# Learned estimates of DFT results for real and hypothetical materials

When the Nb<sub>2</sub>Mn<sub>3</sub>Ge (10-14) surface (R-3m, #166) is calculated with ML-DFT-r2SCAN, the surface energy per unit area is 2.21 J/m².